Surrogate-model predictions for known or invented materials (not calculations)

Q: What does ML-r²SCAN give for LaV4Ga8 (space group I4/mmm)?
A: The shear modulus G is 73 GPa.